All results below come from a machine-learned surrogate that estimates what the named method would give; none is a calculation or measurement. Some random noise has been added.

For the first-neighbour pair formed by Be on the Zn sublattice and the Zn monovacancy in InGaZnO4 (P2/m), the surrogate HSE06 pair binding energy (neutral charge states, negative if unbound) is 0.1 eV.
The entry for Mn at a site normally held by Si adjacent to one B atom in an interstitial position in 3C-SiC records the surrogate HSE06 pair dissociation energy (energy needed to split the neutral pair into isolated neutral defects) as about 3.22 eV.
The surrogate HSE06 number for the pair dissociation energy (energy needed to split the neutral pair into isolated neutral defects) of the Pd-on-Hf substitution next to N occupying one O site in monoclinic HfO2 is about 1.24 eV.
Here the defect-pair binding energy for the 1NN complex of Mg substituting for W with the Bi-on-W substitution in monolayer WS2 (remark: all defects neutral) is given by surrogate HSE06 as about 1.3 eV.
For monolayer MoS2 containing the Re-on-Mo substitution and a single H adatom as nearest neighbours (remark: all defects neutral), we find the surrogate HSE06 pair binding energy to be 1.6 eV.
Surrogate HSE06 neutral binding energy (referenced to the two isolated neutral defects, positive if pairing is favoured) for the first-neighbour pair formed by the Hf interstitial and Re at a site normally held by Si in 4H-SiC: 3.2 eV.
Surrogate HSE06 predicts the neutral-state binding energy for N at an interstitial site next to one Co atom in place of a host Ga atom in InGaZnO4 to be 2.0 eV.
